| Crystal | Space group | Case | Method | Remark | Result |
|---|---|---|---|---|---|
| Ta5W4Al | P4/mmm | (100) surface | ML-r2SCAN | - | E_ads(O) from r2SCAN -2.77 eV |
| Al6ZnGeAs8 | No. 31 | - | ML-r2SCAN | - | E_f -0.52 eV per atom |
| TiTe2 contact to ML Bi2Se3 | - | - | ML-r²SCAN+rVV10 with HSE06 band edges | this method failed a lab check | Schottky barrier to the conduction band -0.37 eV |
| Ba2SiO4 | Pnma | N on O's site | ML-HSE06 | further charges may be stable | acceptor level (0/−) above Ev 2.72 eV |
| BeCu2GeS4 | No. 15 | - | ML-HSE06 | - | predicted Eg 1.77 eV |
| Au(001)/Li2SiO3(100) interface | - | - | ML-r²SCAN+rVV10 with HSE06 band edges | - | Schottky barrier to the conduction band 4.26 eV |
| GeSe3 | No. 2 | - | ML-HSE06 | - | ε∞ 6.30 |
| SrTe2F10 | C2/c | - | ML-r²SCAN+rVV10 | - | bulk modulus B 31.5 GPa |
| CdS/ZnSe1−xTex (x = 0.5625) heterojunction (substrate: ZnS0.3125Te0.6875(001)) | - | - | ML-HSE06 with spin–orbit coupling | this method failed a lab check | valence-band edge of the first layer above that of the second layer -1.18 eV |
| R-3m Ba3Nb2O8(01-12)/Pc Ag2ZnSiS4(010) junction | - | - | ML-r²SCAN+rVV10 | this method failed a lab check | interfacial work of separation 0.76 J/m² |
| PdSnScLiF10 | No. 12 | - | ML-r2SCAN | - | electron effective mass 19.8 m_e |
| amorphous La66P23Na11 oxide | - | - | ML-r²SCAN+rVV10 | a learned potential made the glass | density (d) 5.36 g/cm3 |
| Au7AgBa2(001) slab | No. 115 | - | ML-r2SCAN | - | E_vac − EF 3.58 eV |
| Pt3SnSr4O12 | No. 15 | neutral oxygen vacancy (V_O), O-rich limit | ML-r2SCAN | - | formation energy E_f 2.46 eV |
| YNiTbAs2(112) slab | No. 129 | - | ML-BEEF-vdW, on RPBE's structures | - | BEEF-vdW adsorption energy of CO -1.69 eV |
| Hf3Bi/a-HfO2 stack, interfacial oxygen 2 nm⁻² | - | - | ML-r2SCAN | a learned potential made the glass; this method failed a lab check | WF_eff 3.47 eV |
| C12H10N2(11-3) slab | No. 7 | from the bulk band edges | ML-r²SCAN+rVV10 | - | E_vac − E_VBM 5.56 eV |
| Y4ZnCu2Pd3Pt4 | P4/mbm | - | ML-r2SCAN | - | predicted Eg 0.00 eV |
| amorphous Ta58Mg42 oxynitride with 17% N | - | - | ML-r²SCAN with HSE06's shift | a learned potential made the glass; this method failed a lab check | predicted optical band gap Eg from the Tauc plot 4.03 eV |
| Pt3Cu/a-ZrO2 stack | - | - | ML-r2SCAN | a learned potential made the glass | unrelaxed work of separation 1.61 J/m² |
| CdSe(000-1)/TiGa3 interface | - | - | ML-r2SCAN | - | specific interfacial energy 0.69 J/m² |
| two-layer MnGa2S4 | - | - | ML-r²SCAN+rVV10 | this method failed a lab check | work of adhesion 0.298 J/m² |
| Ra2PtO8H8 | No. 14 | - | ML-r2SCAN | - | ε∞ 3.22 |
| CuOCa·4H2O | No. 14 | - | ML-r²SCAN+rVV10 | without LO-TO splitting | maximum zone-center phonon frequency (no LO-TO splitting) 3775 cm⁻¹ |